Neural-network predictions for known or invented materials (not first-principles results):

ML-r2SCAN+rVV10 predicts that F₅RbTh (space group #57) has an electron effective mass of 17.4 m₀.

ML-r2SCAN+rVV10 predicts that Ra3GdInS6 (space group R-3c) has an electron effective mass of 0.50 m₀.

ML-r2SCAN gives CuMg5O6 (space group C2/m) an electron effective mass of 11.6 m₀.

ML-r2SCAN predicts that Al₃AsLi₂S₄ (space group #119) has an electron effective mass of 0.44 m₀.

ML-r2SCAN predicts that Ce₂Fe₅N₁₅Np₃Tl₅ (space group #2) has an electron effective mass of 5.8 m₀.

ML-r2SCAN gives Mg3Nb2O8 (space group C2/c) an electron effective mass of 6.0 m₀.

ML-r2SCAN predicts that Ba₃O₈Si₂Sn (space group #5) has an electron effective mass of 1.55 m₀.

ML-r2SCAN gives F₆GeSr (space group #84) an electron effective mass of 0.65 m₀.

ML-r2SCAN gives InP₃PtSi₄ (space group #1) an electron effective mass of 0.30 m₀.

ML-r2SCAN+rVV10 gives C₁₂H₁₃NO₃ (space group #4) an electron effective mass of 7.0 m₀.

ML-r2SCAN+rVV10 gives Cs3GaTe3 (space group P21/c) an electron effective mass of 1.47 m₀.

ML-r2SCAN+U gives Li₁₀MnO₆ (space group #62) an electron effective mass of 0.63 m₀.

ML-r2SCAN+U predicts that Na4AlCe3O8 (space group Cmme) has an electron effective mass of 0.70 m₀.

ML-r2SCAN predicts that InN₂Sc (space group #33) has an electron effective mass of 0.33 m₀.

ML-r2SCAN+rVV10 gives F₈NbTi (space group #12) an electron effective mass of 5.2 m₀.

ML-r2SCAN+rVV10 gives Nb₂Se₄Si (space group #14) an electron effective mass of 0.57 m₀.

ML-r2SCAN predicts that BaF₇V (space group #11) has an electron effective mass of 21.9 m₀.

ML-r2SCAN gives AuCa₂Rb₃Te₆ (space group #127) an electron effective mass of 0.44 m₀.

ML-r2SCAN+rVV10 gives Na₆O₉RuSb₂Y₂ (space group #15) an electron effective mass of 1.45 m₀.

ML-r2SCAN+rVV10 predicts that CsNiPrS₃ (space group #63) has an electron effective mass of 3.0 m₀.

ML-r2SCAN+rVV10 gives Cl₅Cr₂ (space group #15) an electron effective mass of 6.2 m₀.

ML-r2SCAN, without spin-orbit coupling, over all directions gives Ag₄Br₄Cl₈H₁₂K₄SnZr₃ (space group #1) an electron effective mass of 4.2 m₀.

ML-r2SCAN+rVV10 gives C₁₀H₁₀N₅O₆V (space group #2) an electron effective mass of 8.1 m₀.

ML-r2SCAN+rVV10 gives (CH₄)₂Zn(H₂P₂O₇)₂·2H₂O (space group #2) an electron effective mass of 0.70 m₀.